# Values estimated by a neural network

With ML-r²SCAN+rVV10, we obtain for amorphous Al₂O₃-ZrO₂-MgO (molar ratio 28.2:43.6:28.2) (remark: a learned potential made the glass) a Young's modulus of 138 GPa. With ML-r2SCAN, we obtain for amorphous Au₃₅B₃₁Ni₂₀Cr₁₄ (remark: a learned potential made the glass; the modulus is about 15% above a fully relaxed glass's) a Young's modulus of 97 GPa. Calculations on amorphous Te₄₅Se₄₃As₁₂ with ML-r²SCAN+rVV10 (remark: a learned potential made the glass) yield a Young's modulus of 16.7 GPa. With ML-r²SCAN+rVV10, we obtain for amorphous Si73Nb16Ti11 oxide (remark: a learned potential made the glass) a Young's modulus of 61 GPa. Calculations on amorphous Zr50Al35Hf15 oxide with ML-r²SCAN+rVV10 (remark: a learned potential made the glass) yield a Young's modulus of 146 GPa. With ML-r²SCAN+rVV10, we obtain for amorphous P₂O₅-ZrO₂-SiO₂-TiO₂ (molar ratio 38.9:31.9:22.2:6.9) (remark: a learned potential made the glass) a Young's modulus of 64 GPa. With ML-r²SCAN+rVV10, we obtain for amorphous Hf₅₈Sn₄₂ (remark: a learned potential made the glass) a Young's modulus of 93 GPa. Calculations on amorphous Co₇₂Ti₂₀B₈ with ML-r2SCAN (remark: a learned potential made the glass; the modulus is about 15% above a fully relaxed glass's) yield a Young's modulus of 154 GPa. Calculations on amorphous Cr40Zr34Ti26 oxide with ML-r²SCAN+rVV10 (remark: a learned potential made the glass) yield a Young's modulus of 86 GPa. Calculations on amorphous H₅₇Co₂₁Si₁₃N₉ (density 2.368 g/cm³) with ML-r²SCAN+rVV10 (remark: a learned potential made the glass) yield a Young's modulus of 157 GPa. Calculations on amorphous In₂O₃-SnO₂-Ga₂O₃ (44.3 mol% In₂O₃ and 8.4 mol% Ga₂O₃, balance SnO₂) with ML-r²SCAN+rVV10 (remark: a learned potential made the glass) yield a Young's modulus of 115 GPa. With ML-r²SCAN+rVV10, we obtain for amorphous Si57K28Ge15 oxide (remark: a learned potential made the glass) a Young's modulus of 42.1 GPa. With ML-r²SCAN+rVV10, we obtain for amorphous Si₀.₆₁K₀.₃₉O₀.₅₉N₀.₅₅ (remark: a learned potential made the glass) a Young's modulus of 69 GPa. With ML-r²SCAN+rVV10, we obtain for amorphous Al₂O₃-ZnO-In₂O₃ (molar ratio 42.5:42.5:15) (remark: a learned potential made the glass) a Young's modulus of 121 GPa. With ML-r²SCAN+rVV10, we obtain for amorphous Nb51Si17Ti17Hf15 oxide (remark: a learned potential made the glass) a Young's modulus of 81 GPa. With ML-r²SCAN+rVV10, we obtain for amorphous Zr₀.₄₅Y₀.₂₈Al₀.₂₁B₀.₀₆O₁.₂₅N₀.₃₁ (remark: a learned potential made the glass) a Young's modulus of 130 GPa.